These calculated values have been blurred a little, so none is exact.

Result for Al on Zn's site next to interstitial O in InGaZnO4 (P2/m, an ordered alloy), approximate HSE06 level, metastable (+1/0) level's depth below the conduction band minimum: about 1.11 eV.
The approximate HSE06 data give the pair binding energy for neutral defects (energy released on pairing) for N_As-C_As in ZB GaAs as about 0.09 eV.
Result for Si_Hf-F_O in HfSiO4 (I41/amd), approximate r2SCAN level, pair binding energy for F_O^+1 + Si_Hf^+1 -> (F_O-Si_Hf)^+2 (energy released on pairing): about 0.81 eV.
Q: What is the approximate r2SCAN ΔE (interstitial in Si bulk minus main interface site) for interfacial O_i in Si0.5Ge0.5/Si(001) (1.69 x 10^14 cm^-2) (remark: the alloy is an ordered stand-in)? A: 0.06 eV.
Question: For Te on As's site next to Te on As's site in zinc-blende AlAs (F-43m), what is the lowest energy found relative to the nearest-neighbour configuration for defects 5.68 Å apart in charge state +2 in approximate r2SCAN? Answer: about -0.05 eV.
Approximate r2SCAN | In0.5Al0.5P on (001) In0.5Ga0.5P with S substitution for P at the interface (1.55 x 10^14 cm^-2) | energy to move the dopant from the main interface site to the P site in the third atomic layer of In0.5Ga0.5P | 0.05 eV
Entry for diffusion of the Pt_Mo-V_Mo complex in Mo (Im-3m, bcc): approximate r2SCAN vacancy–solute binding energy (positive values indicate attraction) = about 0.65 eV.
The approximate r²SCAN+rVV10 with HSE06 band edges value of the VBO (InSe − Al2O3) for the InSe(0001) [R3m]/Al2O3(0001) [R-3c] interface is 1.51 eV.
Checked the approximate r²SCAN (VASP, relaxed) segregation energy with respect to a bulk site for B_Si at the a-Ti0.62(Si,Ge)0.38/Si0.5Ge0.5 contact (sample 1, plane 1, site 3, neighbors: 2 Ti, 1 Ge, 2 Si) and got -0.65 eV.
Within the approximate r2SCAN approximation, the change in band lineup (Al0.5Ga0.5As minus GaAs) for B_Al or B_Ga at the Al0.5Ga0.5As/GaAs(001) interface (0.78 x 10^14 cm^-2) takes the value -0.01 eV.
If you need the segregation energy from bulk In0.5Ga0.5P for Sn_Ga or Sn_In at the In0.5Ga0.5P/GaAs(001) interface (1.56 x 10^14 cm^-2), approximate HSE06 gives about -0.05 eV.
We consider diffusion of the Mg_Zn-V_Zn complex in ZnS (F-43m, zinc-blende, q = -2), for which the approximate HSE06 maximum E_saddle among steps that move the dopant is 0.9 eV.
In approximate r2SCAN, the metastable (+2/+1) level relative to the valence band maximum associated with Si on Al's site next to interstitial H in zinc-blende AlAs (F-43m) is about 0.4 eV.
For the BeSe(110) [F-43m]/B(01-12) [R-3m] interface, the CBO (BeSe − B) at the approximate r²SCAN+rVV10 with HSE06 band edges level of theory is about -0.66 eV.
The approximate HSE06 data give the 3D migration energy barrier Em for Zr diffusing interstitially in ZnSe (F-43m, zinc-blende, q = +2, unpaired electrons: 2) (remark: The search reached its limit of time before it had tried every likely hop, so a lower path is likelier than usual; If the spin changes on the way, to 0 unpaired electrons, the barrier in r2SCAN could be as low as 0.74 eV; If the spin changes on the way, to 0 unpaired electrons, the barrier in HSE06 could be as low as 0.90 eV) as about 1.86 eV.
[approximate HSE06] The 3D migration energy barrier Em for Ti diffusing interstitially in ZnS (F-43m, zinc-blende, q = +1, unpaired electrons: 3) (remark: If the spin changes on the way, to 1 unpaired electrons, the barrier in r2SCAN could be as low as 1.22 eV; If the spin changes on the way, to 1 unpaired electrons, the barrier in HSE06 could be as low as 1.34 eV) is about 1.4 eV.
For V_As-Mg_Ga in zinc-blende GaAs (remark: v_As can rearrange into a lower defect), the approximate HSE06 pair binding energy for neutral defects (energy released on pairing) is about 1.67 eV.
The approximate r2SCAN number for the (+3/+2) level relative to the valence band maximum of N on O's site next to N on O's site in monoclinic ZrO2 (P21/c) is 1.4 eV.
